Approximate values: calculated results with some random noise added.

We report the approximate PBE0 binding energy (positive if they attract) (Al_Si(-1) + C_N(-1) → Al_Si–C_N(-2)) for Al on Si's site next to C on N's site in Si2N2O (Cmc21) as about -1.73 eV.
Question: For a Na–C defect pair (Na_i–C_O) in quartz (SiO2) (P3221, no. 154) (remark: C_O–Na_i(+1) is lower with its parts further apart), what is the binding energy (positive if they attract) (C_O(0) + Na_i(+1) → C_O–Na_i(+1)) in approximate PBE0? Answer: -0.68 eV.
Applied to a vacancy–S defect pair (V_N–S_N) in aluminum nitride AlN, approximate DFT-HSE06 gives the binding energy (positive if they attract) (Fermi level at the conduction band's bottom) as about 1.76 eV.
If you need the binding energy (positive if they attract) (Be_Al(-1) + Li_Al(-2) → Be_Al–Li_Al(-3)) for Be on Al's site next to Li on Al's site in wurtzite AlN (P63mc), approximate DFT-r2SCAN gives about -1.3 eV.
Approximate DFT-HSE06 puts the binding energy (positive if they attract) (Al_Si(-1) + B_C(-1) → Al_Si–B_C(-2)) for a B–Al defect pair (B_C–Al_Si) in 3C-SiC (F-43m, no. 216) at about -0.72 eV.
